Machine-learning estimates, not calculations

TiAl(001) [P4/mmm] grown on AgGaSe2(110) [I-42d] was studied in ML-estimated r2SCAN+rVV10 (remark: this method failed a lab check: work of separation), where its work of separation equals 3 J/m². Bi2MoO6(110) [Pca21] grown on CaS(100) [Fm-3m] was studied in ML-estimated r2SCAN+rVV10, where its work of separation equals 0.7 J/m². Within ML-estimated r2SCAN+rVV10, LuS(100) [Fm-3m] grown on SrTiO3(100) [Pm-3m] (remark: this method failed a lab check: work of separation) is found to have a work of separation of 2.7 J/m². Ir(111) [Fm-3m] grown on Sr3SiO(001) [Pnma] was studied in ML-estimated r2SCAN+rVV10 (remark: this method failed a lab check: work of separation), where its work of separation equals 2.3 J/m². Zr2Si(101) [I4/mcm] grown on Ar(111) [Fm-3m] was studied in ML-estimated r2SCAN+rVV10 (remark: this method failed a lab check: work of separation), where its work of separation equals 0.2 J/m². PdTe2(0001) [P-3m1] grown on MgAu(111) [Pm-3m] was studied in ML-estimated r2SCAN+rVV10, where its work of separation equals 1.3 J/m². Within ML-estimated r2SCAN+rVV10, Ti2GaN(0001) [P63/mmc] grown on BaCO3(001) [Pnma] (remark: this method failed a lab check: work of separation) is found to have a work of separation of 0.4 J/m². an In(101)/corundum-type In2O3(11−20) stack was studied in ML-estimated r2SCAN+rVV10 (remark: this method failed a lab check: a work of adhesion's change between two substrates), where its work of separation equals 1 J/m². ScPtSb(110) [F-43m] grown on CuAlS2(110) [I-42d] was studied in ML-estimated r2SCAN+rVV10, where its work of separation equals 1 J/m². Within ML-estimated r2SCAN+rVV10, TiSi2(111) [Fddd] grown on TaNi2(110) [I4/mmm] is found to have a work of separation of 3.8 J/m². Within ML-estimated r2SCAN+rVV10, SrRuO3(010) [Pnma] grown on TaIr3(100) [Pm-3m] is found to have a work of separation of 4.9 J/m². TbZn(111) [Pm-3m] grown on TiN(100) [Fm-3m] was studied in ML-estimated r2SCAN+rVV10, where its work of separation equals 2 J/m². Within ML-estimated r2SCAN+rVV10, V3Ge(100) [Pm-3n] grown on BaSnF6(01-12) [R-3] (remark: this method failed a lab check: work of separation) is found to have a work of separation of 1.5 J/m². Within ML-estimated r2SCAN+rVV10, Ni(110) [Fm-3m] grown on YZn(111) [Pm-3m] is found to have a work of separation of 3.8 J/m². Y2BiO2(103) [I4/mmm] grown on Mo2B(101) [I4/mcm] was studied in ML-estimated r2SCAN+rVV10, where its work of separation equals 2.2 J/m². CoGe2(111) [Cmce] grown on Mg2Ge(111) [Fm-3m] was studied in ML-estimated r2SCAN+rVV10 (remark: this method failed a lab check: work of separation), where its work of separation equals 1.1 J/m². RuP2(010) [Pnnm] grown on InNbO4(010) [P2/c] was studied in ML-estimated r2SCAN+rVV10, where its work of separation equals 1.3 J/m². ThNi2(0001) [P6/mmm] grown on SrO(100) [Fm-3m] was studied in ML-estimated r2SCAN+rVV10 (remark: this method failed a lab check: work of separation), where its work of separation equals 1.3 J/m². Within ML-estimated r2SCAN+rVV10, Pm-3m LiTl(110) on Pbcn Mo2C(010) is found to have a work of separation of 2.4 J/m². Within ML-estimated r2SCAN+rVV10, Fe4N(111) [Pm-3m] grown on LaZn(110) [Pm-3m] is found to have a work of separation of 2.9 J/m². SrTiO3(110) [Pm-3m] grown on SrSnO3(010) [Pnma] was studied in ML-estimated r2SCAN+rVV10, where its work of separation equals 1.3 J/m². Within ML-estimated r2SCAN+rVV10, YP(100) [Fm-3m] grown on TiGe2(111) [Fddd] is found to have a work of separation of 1 J/m². Pt(110) [Fm-3m] grown on TaAs(103) [I41md] was studied in ML-estimated r2SCAN+rVV10, where its work of separation equals 3.5 J/m². Within ML-estimated r2SCAN+rVV10, Cu3Au(111) on SrMoO3(110) (cubic perovskite structure) (remark: this method has passed no lab check, and failed one on pairs that react) is found to have a work of separation of 1.4 J/m². Within ML-estimated r2SCAN+rVV10, I-42d AgGaSe2(101) on C2/m BaBiO3(10-1) is found to have a work of separation of 1 J/m². Within ML-estimated r2SCAN+rVV10, ScB12(110) [Fm-3m] grown on HfMo2(110) [Fd-3m] is found to have a work of separation of 5.7 J/m². Pd4Se(100) [P-421c] grown on YPt2(100) [Fd-3m] was studied in ML-estimated r2SCAN+rVV10, where its work of separation equals 4.1 J/m². Cmcm SrSn(001) on P63cm GdInO3(10-10) was studied in ML-estimated r2SCAN+rVV10 (remark: this method failed a lab check: work of separation), where its work of separation equals 1.1 J/m². Within ML-estimated r2SCAN+rVV10, TaSe3(10-1) [P21/m] grown on ZrO2(111) [Fm-3m] (remark: this method failed a lab check: work of separation) is found to have a work of separation of 0.3 J/m². TaRu(111) [P4/mmm] grown on MgBr2(0001) [P-3m1] was studied in ML-estimated r2SCAN+rVV10 (remark: this method failed a lab check: work of separation), where its work of separation equals 0.4 J/m². Within ML-estimated r2SCAN+rVV10, CaUO4(01-12) [R-3m] grown on ZnSe(100) [F-43m] is found to have a work of separation of 0.6 J/m². Ni(100) [Fm-3m] grown on SrNbO3(010) [Pnma] was studied in ML-estimated r2SCAN+rVV10, where its work of separation equals 2.8 J/m².